Estimates from a network trained on simulations for known or invented materials.

cubic RbRh2Te2ThTi (space group F-43m) / ML-DFT (r2SCAN) / shear modulus μ: 25.9 GPa
orthorhombic cesium calcium iodide (CsCaI3) (space group Pnma) / ML-DFT (r2SCAN) / shear modulus μ: 6.9 GPa
trigonal AsMnO6Sb (space group P-31m) / ML-r2SCAN+U / shear modulus μ: 68 GPa
Sm3InO (space group R-3m) / ML-DFT (r2SCAN) / shear modulus μ: 41.0 GPa
tetragonal Cu5Ga4Mn (space group P4/mmm) / ML-DFT (r2SCAN) / shear modulus μ: 34.7 GPa
orthorhombic Ba4GdO12Pa2Sc (space group Pnma) / ML-DFT (r2SCAN) / shear modulus μ: 58 GPa
hexagonal Au2InSn (space group P-6m2) / ML-DFT (r2SCAN) / shear modulus μ: 23.4 GPa
orthorhombic C3Ca4La6N6Nb2 (space group Cmcm) / ML-DFT-PBEsol / shear modulus μ: 44.5 GPa
tetragonal sodium zinc antimonide (NaZnSb) (space group P4/nmm) / ML-r2SCAN+rVV10 / shear modulus μ: 16.3 GPa
tetragonal GeMoY (space group I4/mmm) / ML-DFT (r2SCAN) / shear modulus μ: 56 GPa
monoclinic CaGa2Zn4 (space group P2/m) / ML-DFT (r2SCAN) / shear modulus μ: 31.8 GPa
K2Cu2(SeO3)3 (space group P21/c) / ML-r2SCAN+U / shear modulus μ: 19.7 GPa
trigonal Co3CuTe6 (space group P-31m) / ML-r2SCAN+rVV10 / shear modulus μ: 30.9 GPa
orthorhombic AlMgSbTe (space group Pca21) / ML-r2SCAN+rVV10 / shear modulus μ: 19.0 GPa
C12H16SbS2Ga8 (space group P-1) / ML-r2SCAN+rVV10 / shear modulus μ: 11.1 GPa
orthorhombic As2SeSr4 (space group Pbam) / ML-r2SCAN+rVV10 / shear modulus μ: 19.9 GPa
triclinic Ac8Br12O11PdS (space group P-1) / ML-r2SCAN+rVV10 / shear modulus μ: 19.7 GPa
rhombohedral As2CaTi (space group R-3m) / ML-DFT (r2SCAN) / shear modulus μ: 48.7 GPa
monoclinic Ca2InNZn (space group P21/m) / ML-r2SCAN+rVV10 / shear modulus μ: 25.9 GPa
trigonal Be8RuW (space group P-3m1) / ML-DFT (r2SCAN) / shear modulus μ: 129 GPa
hexagonal AgBiEu (space group P63/mmc) / ML-r2SCAN+rVV10 / shear modulus μ: 26.9 GPa
triclinic C12H7F4I2NO (space group P-1) / ML-r2SCAN+rVV10 / shear modulus μ: 5.3 GPa
tetragonal CsP2Pd2 (space group I4/mmm) / ML-DFT (r2SCAN) / shear modulus μ: 19.4 GPa
monoclinic CsP2PuS7 (space group P21/c) / ML-r2SCAN+rVV10 / shear modulus μ: 12.6 GPa
hexagonal O3Zn4Zr9 (space group P63/mmc) / ML-DFT (r2SCAN) / shear modulus μ: 68 GPa
tetragonal In2Mg2Pd (space group I41/amd) / ML-DFT (r2SCAN) / shear modulus μ: 24.9 GPa
monoclinic Al3Mn6Ta3Tb (space group Pm) / ML-DFT (r2SCAN) / shear modulus μ: 82 GPa
Ba3TiMoAs7P3 (space group P-1) / ML-DFT (r2SCAN) / shear modulus μ: 23.6 GPa
ZrUW7N10 (space group F-43m) / ML-DFT (r2SCAN) / shear modulus μ: 148 GPa
orthorhombic Au2Bi2CdCs2 (space group Ibam) / ML-DFT (r2SCAN) / shear modulus μ: 6.0 GPa
tetragonal Al7GaO28P8 (space group P-4) / ML-r2SCAN+U / shear modulus μ: 46.7 GPa
orthorhombic Hg2HoS8Sc3 (space group Cmc21) / ML-DFT (r2SCAN) / shear modulus μ: 26.2 GPa